non-crystalline Ga<sub>2</sub>O<sub>3</sub>-ZnO-SiO<sub>2</sub> (molar ratio 29.9:41.6:28.6) was studied in ML-r2SCAN (remark: a learned potential made the glass), where its static k value equals 9.7.
RhPt<sub>6</sub>Cu (#123) was studied in ML-r2SCAN, where its plasma frequency equals 5.57 eV.
the Td-MoTe<sub>2</sub>–1L-WSi<sub>2</sub>N<sub>4</sub> interface was studied in ML-r2SCAN+rVV10 with HSE06 band edges (remark: this method failed a lab check), where its Schottky barrier to the conduction band equals 1.68 eV.
Within ML-r2SCAN+rVV10, SnTe(100) [Fm-3m] on top of BaTiO<sub>3</sub>(100) [Amm2] (remark: this method failed a lab check) is found to have a work of separation of 0.60 J/m^2.
Within ML-r2SCAN+rVV10, CsPt<sub>6</sub>TlB<sub>2</sub>(10-12) (#191) is found to have a workfunction of 3.89 eV.
non-crystalline SiO<sub>2</sub>-B<sub>2</sub>O<sub>3</sub>-Ta<sub>2</sub>O<sub>5</sub> (molar ratio 79.5:13.9:6.6) was studied in ML-r2SCAN with HSE06's shift (remark: a learned potential made the glass; this method failed a lab check), where its estimated Tauc gap equals 5.85 eV.
TaCoSi2 (Pnnm) was studied in ML-r2SCAN, where its resistivity ρ at 300 K equals 49 μΩ·cm.
the ZnSe(110) [F-43m]/GeO<sub>2</sub>(100) [P4<sub>2</sub>/mnm] interface, fit 2 was studied in ML-r2SCAN+rVV10 with HSE06 band edges, where its hole barrier from ZnSe into GeO<sub>2</sub> equals 3.10 eV.
The (0001) surface of Sn6NbV7S26 (P-3) was studied in ML-r2SCAN, where its workfunction equals 5.75 eV.
Sn<sub>5</sub>BiSbPd<sub>5</sub>Se<sub>4</sub> (#83) was studied in ML-r2SCAN, where its resistivity ρ at 300 K equals 58 μΩ·cm.
Within ML-r2SCAN with HSE06's shift, amorphous Te66La18Ga16 oxide (remark: a learned potential made the glass; this method failed a lab check) is found to have an estimated Tauc gap of 3.77 eV.
Within ML-r2SCAN+rVV10, AlF<sub>3</sub>(01-12) [R-3c] on top of HgIn(01-12) [R-3m], fit 3 (remark: this method failed a lab check) is found to have a work of separation of 0.41 J/m^2.
Within ML-r2SCAN+rVV10, double-layer YSe<sub>3</sub> (remark: this method failed a lab check) is found to have a work of separation of 0.372 J/m^2.
Within ML-r2SCAN, Ni<sub>3</sub>Sn<sub>4</sub> on top of Si(001) is found to have an interface energy of 0.73 J/m^2.
The (110) surface of Tl2VO4 (Imma) was studied in ML-BEEF-vdW, on RPBE's structures, where its BEEF-vdW hydrogen adsorption energy E<sub>ads</sub> equals -0.76 eV.
Within an ML model of the study of adsorption in HSE06 (starting from r2SCAN's structures), CaFe2O4-type SrY<sub>2</sub>O<sub>4</sub>(010) is found to have an E<sub>ads</sub> of NH<sub>3</sub> (HSE06) of -0.97 eV.